Surrogate-model predictions

With ML-predicted r2SCAN+rVV10, we obtain for hexagonal Ti2AlC(0001)/cubic Cu3NbS4(110) (remark: this method failed a lab check: work of separation) an ideal work of separation of 2.57 J/m^2. With ML-predicted r2SCAN+rVV10, we obtain for hexagonal ZrNi3(10-10)/orthorhombic NaMgF3(010) (remark: this method failed a lab check: work of separation) an ideal work of separation of 1.15 J/m^2. With ML-predicted r2SCAN+rVV10, we obtain for tetragonal Cu2HgGeS4(103)/cubic GaAs(110) an ideal work of separation of 0.7 J/m^2. With ML-predicted r2SCAN+rVV10, we obtain for orthorhombic MgGeN2(100)/orthorhombic Cu2MgSiSe4(110) an ideal work of separation of 0.8 J/m^2. Calculations on a W(110)/Li2O(110) (antifluorite structure) stack with ML-predicted r2SCAN+rVV10 (remark: this method failed a lab check: a work of adhesion's change between two substrates) yield an ideal work of separation of 1.62 J/m^2. Calculations on tetragonal Ni3P(110)/tetragonal WSi2(101) with ML-predicted r2SCAN+rVV10 yield an ideal work of separation of 3.2 J/m^2. With ML-predicted r2SCAN+rVV10, we obtain for tetragonal HfO2(001)/tetragonal K2PdCl4(001) an ideal work of separation of 0.24 J/m^2. With ML-predicted r2SCAN+rVV10, we obtain for cubic MgPd(111)/trigonal Mg4Nb2O9(0001) (remark: this method failed a lab check: work of separation) an ideal work of separation of 1.36 J/m^2. With ML-predicted r2SCAN+rVV10, we obtain for cubic YbPd(111)/rhombohedral BaSiF6(11-20) (remark: this method failed a lab check: work of separation) an ideal work of separation of 0.7 J/m^2. Calculations on tetragonal MnF2(110)/cubic NaCl(110) with ML-predicted r2SCAN+rVV10 yield an ideal work of separation of 0.48 J/m^2. With ML-predicted r2SCAN+rVV10, we obtain for cubic YbPd(110)/cubic Pt(111) an ideal work of separation of 3.55 J/m^2. Calculations on a Tl(0001)/TaN-ended Ta2N(−12−11) (ε-Fe2N structure) stack with ML-predicted r2SCAN+rVV10 (remark: this method has passed no lab check, and failed one on pairs that react) yield an ideal work of separation of 1.67 J/m^2. Calculations on cubic Al(111)/cubic PrHg(111) with ML-predicted r2SCAN+rVV10 yield an ideal work of separation of 1.91 J/m^2. Calculations on cubic KMgF3(100)/cubic BaO(100) with ML-predicted r2SCAN+rVV10 yield an ideal work of separation of 1.86 J/m^2. With ML-predicted r2SCAN+rVV10, we obtain for hexagonal Ti(10-10)/cubic LaMg(111) an ideal work of separation of 2.69 J/m^2. With ML-predicted r2SCAN+rVV10, we obtain for rhombohedral AgInO2(01-12)/rhombohedral GaF3(01-12) an ideal work of separation of 0.77 J/m^2. Calculations on cubic ZrO2(111)/tetragonal NaMgAs(001) with ML-predicted r2SCAN+rVV10 yield an ideal work of separation of 0.46 J/m^2. Calculations on a TiAl(101)/OsB2(210) (ruthenium diboride structure) stack with ML-predicted r2SCAN+rVV10 (remark: this method has passed no lab check, and failed one on pairs that react) yield an ideal work of separation of 3.95 J/m^2. Calculations on Fm-3m Co2MnGe(111) on P63/mmc TiSe(10-10) with ML-predicted r2SCAN+rVV10 yield an ideal work of separation of 2.82 J/m^2. Calculations on trigonal BaSb2O6(10-12)/tetragonal Si3Ge(110) [diamond structure (100)] with ML-predicted r2SCAN+rVV10 yield an ideal work of separation of 2.81 J/m^2. Calculations on cubic PrMg(100)/tetragonal IrO2(101) with ML-predicted r2SCAN+rVV10 yield an ideal work of separation of 5.11 J/m^2. Calculations on trigonal TiSe2(0001)/hexagonal GaS(0001) with ML-predicted r2SCAN+rVV10 (remark: this method failed a lab check: work of separation) yield an ideal work of separation of 0.32 J/m^2. Calculations on cubic TbMg(111)/hexagonal Ti3AlC2(0001) with ML-predicted r2SCAN+rVV10 yield an ideal work of separation of 3.02 J/m^2. With ML-predicted r2SCAN+rVV10, we obtain for P-4m2 InGaSb2(001) [zincblende (100)] on Immm Li2PdO2(011) an ideal work of separation of 0.51 J/m^2.